Neural-network predictions for known or invented materials

When amorphous Ti42La39Y19 oxide is calculated with ML-r2SCAN (remark: a learned potential made the glass), the zero-frequency dielectric constant is 24.

We ran ML-r2SCAN on a-Si₀.₇₄₄N₀.₂₅₆:H (14 at.% H, mass density 2.304 g cm⁻³) (remark: a learned potential made the glass) and found that its zero-frequency dielectric constant is 13.